Estimated by a model fitted to DFT

Calculations on the 0 state of mobile interstitial As in diamond with ML-r2SCAN yield a migration barrier of 4.44 eV.
Calculations on Pt(i)(+2) in ZnS [F-43m] (zinc-blende) with ML-HSE06 yield an activation energy for migration of 0.97 eV.
With estimated r2SCAN, we obtain for the I_Si-V_Si pair in charge state 0 in 4H-SiC a migration barrier of 4.63 eV.
Calculations on diffusing Sc interstitials [+1] in fluorite CaF2 with estimated r2SCAN yield a migration barrier of 1.89 eV.